ML estimates.

We ran ML-r2SCAN with HSE06 band edges on B-site Be in dolomite-type MgSn(BO₃)₂ (defect formation energy minimized over growth conditions) (remark: further charges may be stable) and found that its midgap formation energy is 1.2 eV. When Ba on the Mn site in barium praseodymium manganese sulfide BaPr₂MnS₅ [I4/mcm, no. 140] (defect formation energy minimized over growth conditions) is calculated with ML-r2SCAN with HSE06 band edges (remark: further charges may be stable), the midgap formation energy is 2.4 eV. When the H interstitial in orthorhombic antiperovskite Sr₃SiO (defect formation energy minimized over growth conditions) is calculated with ML-r2SCAN+rVV10 with HSE06 band edges (remark: further charges may be stable), the midgap formation energy is 0.8 eV. We ran ML-r2SCAN with HSE06 band edges on a Nb vacancy defect in Mg6 N12 Nb1 Ta2 Y3 [Pmn2₁, no. 31] (defect formation energy minimized over growth conditions) (remark: further charges may be stable) and found that its midgap formation energy is 6.3 eV. When Ga-site Mg in gallium aluminum phosphide GaAl₂P₃ [Cc, no. 9] is calculated with an ML model of the study of a defect (r2SCAN, against HSE06's band edges) (remark: further charges may be stable), the ΔHf of the defect at EF = E_VBM + Eg/2 in its most favorable growth limit is 0.6 eV. We ran an ML model of the study of a defect (r2SCAN+rVV10, against HSE06's band edges, with one trapped carrier's self-interaction removed) on Pb-site Bi in lead cadmium iodide Pb₃CdI₈ [P6₃mc, no. 186] (remark: further charges may be stable) and found that its ΔHf of the defect at EF = E_VBM + Eg/2 in its most favorable growth limit is 0.2 eV. When O-site N in Ge1 O16 Sn7 [Immm, no. 71] (defect formation energy minimized over growth conditions) is calculated with ML-r2SCAN with HSE06 band edges (remark: further charges may be stable), the midgap formation energy is 2.7 eV. When I-site Te in cesium magnesium iodide Cs₄MgI₆ [Im3̄m, no. 229] (defect formation energy minimized over growth conditions) is calculated with ML-r2SCAN+rVV10 with HSE06 band edges (remark: further charges may be stable), the midgap formation energy is 0.9 eV. We ran ML-r2SCAN+rVV10 with HSE06 band edges on Ge-site Pt in Ge8 Mg24 Se1 Te7 [Cc, no. 9] (defect formation energy minimized over growth conditions) (remark: further charges may be stable) and found that its midgap formation energy is 1.6 eV. When an Y self-interstitial in yttrium palladium antimonide Y₃Pd₃Sb₄ [I4̄3d, no. 220] (defect formation energy minimized over growth conditions) is calculated with ML-r2SCAN with HSE06 band edges (remark: further charges may be stable), the midgap formation energy is 4.6 eV. When the H interstitial in barium titanium oxide Ba₃Ti₂O₇ [Fmm2, no. 42] (defect formation energy minimized over growth conditions) is calculated with ML-r2SCAN with HSE06 band edges (remark: further charges may be stable), the midgap formation energy is 0.3 eV. When a Na vacancy defect in Ge1 Na1 Se5 Sr5 [P4̄2m, no. 111] (defect formation energy minimized over growth conditions) is calculated with ML-r2SCAN with HSE06 band edges (remark: further charges may be stable), the midgap formation energy is 0.4 eV.